Machine-learning estimates, not calculations

According to estimated r2SCAN+rVV10, the interface between Sr(001) and Ca-ended CaTiO$_3$(010) (orthorhombic perovskite structure) (remark: this method failed a lab check: a work of adhesion's change between two substrates) has a work of separation of 0.72 J/m².

At the estimated r2SCAN+rVV10 level, PtS(101)/Sr$_3$SiO(100) shows a work of separation of 1.83 J/m².

According to estimated r2SCAN+rVV10, Cu(100)/Rh$_2$P(110) has a work of separation of 2.95 J/m².

At the estimated r2SCAN+rVV10 level, TbMg(111)/FePt(001) shows a work of separation of 3.63 J/m².

According to estimated r2SCAN+rVV10, FeRh(100)/YPt$_3$(100) has a work of separation of 6.29 J/m².

At the estimated r2SCAN+rVV10 level, Pm-3m NbRh3(110) on P6/mmm TiB2(0001) shows a work of separation of 6.13 J/m².

At the estimated r2SCAN+rVV10 level, hexagonal NbN(10-11)/Hf$_5$Te$_4$(110) shows a work of separation of 2.34 J/m².

At the estimated r2SCAN+rVV10 level, HoAs(100)/V$_2$B$_3$(010) shows a work of separation of 2.74 J/m².

According to estimated r2SCAN+rVV10, Im-3m W(111) on R-3m SrUO4(01-12) (remark: this method failed a lab check: work of separation) has a work of separation of 2.44 J/m².

At the estimated r2SCAN+rVV10 level, BaF$_2$(110)/Cs$_2$TeCl$_6$(110) shows a work of separation of 0.16 J/m².

At the estimated r2SCAN+rVV10 level, Pm-3m CoAl(100) on P-31m Ta2N(10-10) shows a work of separation of 5.14 J/m².

At the estimated r2SCAN+rVV10 level, Ta$_2$C(01-11)/CuScO$_2$(10-10) (remark: this method failed a lab check: work of separation) shows a work of separation of 2.41 J/m².

According to estimated r2SCAN+rVV10, Pd$_3$B(001)/NbGa$_3$(112) has a work of separation of 3.01 J/m².

At the estimated r2SCAN+rVV10 level, FeCo(110)/NaInS$_2$(10-14) (remark: this method failed a lab check: work of separation) shows a work of separation of 1.78 J/m².

According to estimated r2SCAN+rVV10, P-1 CaGe2O5(010) on P-3m1 Pr2O2Se(0001) has a work of separation of 1.07 J/m².

According to estimated r2SCAN+rVV10, AlGaAs$_2$(100) [zincblende (110)]/Na$_2$PtO$_2$(010) has a work of separation of 0.81 J/m².

At the estimated r2SCAN+rVV10 level, Fd-3m LuRh2(100) on F-43m BeSe(100) (remark: this method failed a lab check: work of separation) shows a work of separation of 2.61 J/m².

At the estimated r2SCAN+rVV10 level, IrO$_2$(100)/PbTe(111) (remark: this method failed a lab check: work of separation) shows a work of separation of 1.22 J/m².

According to estimated r2SCAN+rVV10, tetragonal YSi$_2$(001)/ZrPtGe(001) has a work of separation of 3.06 J/m².

At the estimated r2SCAN+rVV10 level, NiSi(001)/Zr$_2$Si(211) shows a work of separation of 3.44 J/m².

According to estimated r2SCAN+rVV10, Al(111)/Pd$_3$B(001) has a work of separation of 3.41 J/m².

According to estimated r2SCAN+rVV10, Ni$_3$Sn$_4$(100)/SmSF(001) (remark: this method failed a lab check: work of separation) has a work of separation of 1.45 J/m².

According to estimated r2SCAN+rVV10, the interface between Ga(010) and NaCl(001) (rock salt structure) (remark: this method failed a lab check: a work of adhesion's change between two substrates) has a work of separation of 0.28 J/m².

According to estimated r2SCAN+rVV10, δ-NbN(100)/Ti$_3$Al(10-10) has a work of separation of 3.44 J/m².